Machine-learning estimates, not calculations

formula & method & remark & work of separation [J/m²] \\
\hline
trigonal Ta$_2$C(01-11)/trigonal AgScSe$_2$(10-12) & ML-predicted r2SCAN+rVV10 & this method failed a lab check: work of separation & 1.77 \\
cubic LaNi$_2$(100)/tetragonal AlGaAs$_2$(001) [zincblende (100)] & ML-predicted r2SCAN+rVV10 & this method failed a lab check: work of separation & 2.42 \\
cubic TmAu(111)/cubic ZnTe(111)B & ML-predicted r2SCAN+rVV10 & this method failed a lab check: work of separation & 1.71 \\
Fd-3m LuRh2(111) on Fm-3m Al(111) & ML-predicted r2SCAN+rVV10 & - & 4.25 \\
cubic MgAu(110)/hexagonal MoP(10-10) & ML-predicted r2SCAN+rVV10 & - & 2.08 \\
rhombohedral PdCoO$_2$(01-12)/trigonal SrZn$_2$As$_2$(10-11) & ML-predicted r2SCAN+rVV10 & this method failed a lab check: work of separation & 0.91 \\
interface between Ni(111) and LiYF$_4$(101) & ML-predicted r2SCAN+rVV10 & this method failed a lab check: a work of adhesion's change between two substrates & 0.54 \\
Pm-3n Mo3Ge(111) on P-3m1 Pd3P2S8(0001) & ML-predicted r2SCAN+rVV10 & this method failed a lab check: work of separation & 2.49 \\